Machine-learning estimates, not calculations

cubic Ni<sub>3</sub>Si(110) on hexagonal CuI(11-20) / ML-estimated r²SCAN+rVV10 (remark: this method failed a lab check: work of separation) / work of separation: 1.72 J/m²
cubic Sc<sub>3</sub>InN(100) on trigonal IrGe<sub>4</sub>(10-11) / ML-estimated r²SCAN+rVV10 / work of separation: 2.65 J/m²
rhombohedral Ge<sub>4</sub>As<sub>2</sub>Te<sub>7</sub>(0001) on monoclinic Ca<sub>3</sub>V<sub>2</sub>O<sub>8</sub>(100) / ML-estimated r²SCAN+rVV10 / work of separation: 0.37 J/m²
rhombohedral RbTbSe<sub>2</sub>(10-14) on orthorhombic BaCu<sub>2</sub>Se<sub>2</sub>(001) / ML-estimated r²SCAN+rVV10 / work of separation: 1.12 J/m²
hexagonal YSi<sub>2</sub>(11-20) on orthorhombic Pt<sub>3</sub>Ge<sub>2</sub>(100) / ML-estimated r²SCAN+rVV10 / work of separation: 3.11 J/m²
tetragonal VNi<sub>3</sub>(112) on orthorhombic FeAl<sub>3</sub>Si<sub>2</sub>(110) / ML-estimated r²SCAN+rVV10 / work of separation: 4.06 J/m²
Pm-3m FeNi3(111) on Ibam SiSe2(010) / ML-estimated r²SCAN+rVV10 (remark: this method failed a lab check: work of separation) / work of separation: 1.85 J/m²
HfO<sub>2</sub>(010) [Pbca] on orthorhombic Zn<sub>2</sub>PN<sub>3</sub>(100) / ML-estimated r²SCAN+rVV10 / work of separation: 2.98 J/m²
monoclinic ScNbO<sub>4</sub>(010) on tetragonal MnF<sub>2</sub>(100) / ML-estimated r²SCAN+rVV10 / work of separation: 0.9 J/m²
cubic LaTe(100) on orthorhombic Y<sub>4</sub>C<sub>5</sub>(010) / ML-estimated r²SCAN+rVV10 / work of separation: 1.66 J/m²
Fm-3m Pt(111) on Pm-3m Ni3Si(100) / ML-estimated r²SCAN+rVV10 / work of separation: 4.92 J/m²
hexagonal AlTi<sub>4</sub>N<sub>3</sub>(0001) on tetragonal VNi<sub>3</sub>(001) / ML-estimated r²SCAN+rVV10 / work of separation: 5.71 J/m²
cubic NiMnSb(100) on cubic ScAl<sub>3</sub>(111) / ML-estimated r²SCAN+rVV10 / work of separation: 2.92 J/m²
Im-3m Nb(110) on P4/mmm TiAlN2(110) [rock salt (100)] / ML-estimated r²SCAN+rVV10 / work of separation: 2.8 J/m²
P63/mmc Ti3AlC2(0001) on Fm-3m PtSn2(111) / ML-estimated r²SCAN+rVV10 / work of separation: 2.85 J/m²
P2/c LuTaO4(010) on P21/m Zn3Mo2O9(001) / ML-estimated r²SCAN+rVV10 / work of separation: 1.29 J/m²
cubic Nb(110) on monoclinic YTaO<sub>4</sub>(001) / ML-estimated r²SCAN+rVV10 (remark: this method failed a lab check: work of separation) / work of separation: 1.99 J/m²
Pa-3 SrN2O6(111) on Pnma GdGaO3(110) / ML-estimated r²SCAN+rVV10 / work of separation: 1.04 J/m²
tetragonal IrO<sub>2</sub>(100) on orthorhombic AlGaN<sub>2</sub>(110) [wurtzite (10-10)] / ML-estimated r²SCAN+rVV10 (remark: this method failed a lab check: work of separation) / work of separation: 1.83 J/m²
Pm-3m TmIn3(100) on I4/mcm Nb5Si3(100) / ML-estimated r²SCAN+rVV10 / work of separation: 2.92 J/m²
monoclinic AlNbO<sub>4</sub>(110) on tetragonal HgCdTe<sub>2</sub>(100) [zincblende (110)] / ML-estimated r²SCAN+rVV10 / work of separation: 0.38 J/m²
P-31m Ta2N(0001) on Cmcm CaAg(010) / ML-estimated r²SCAN+rVV10 / work of separation: 2.23 J/m²
P42/mnm MgF2(100) on F-43m TiPtSn(110) / ML-estimated r²SCAN+rVV10 / work of separation: 0.79 J/m²
Cu<sub>3</sub>Au(111)–cubic perovskite-type KTaO<sub>3</sub>(110) interface / ML-estimated r²SCAN+rVV10 (remark: this method failed a lab check: a work of adhesion's change between two substrates) / work of separation: 0.87 J/m²
cubic Pd(111) on cubic Cu<sub>3</sub>NbS<sub>4</sub>(110) / ML-estimated r²SCAN+rVV10 (remark: this method failed a lab check: work of separation) / work of separation: 1.5 J/m²
cubic LiGa(110) on hexagonal Cr<sub>2</sub>AlC(0001) / ML-estimated r²SCAN+rVV10 / work of separation: 3.21 J/m²
hexagonal TiSe(10-10) on tetragonal MoO<sub>2</sub>(001) / ML-estimated r²SCAN+rVV10 / work of separation: 1.77 J/m²
Fm-3m Co(100) on P4/nmm CaHBr(001) / ML-estimated r²SCAN+rVV10 (remark: this method failed a lab check: work of separation) / work of separation: 0.23 J/m²
Pa-3 PdSb2(111) on Pmmn RuB2(100) / ML-estimated r²SCAN+rVV10 / work of separation: 2.72 J/m²
tetragonal AcOBr(001) on tetragonal ZnSb<sub>2</sub>O<sub>6</sub>(100) / ML-estimated r²SCAN+rVV10 / work of separation: 0.42 J/m²
Fm-3m Pd(100) on Pnma YFeO3(001) / ML-estimated r²SCAN+rVV10 (remark: this method failed a lab check: work of separation) / work of separation: 1.84 J/m²
tetragonal CuAu(110) on monoclinic CuAl(10-1) / ML-estimated r²SCAN+rVV10 / work of separation: 2.9 J/m²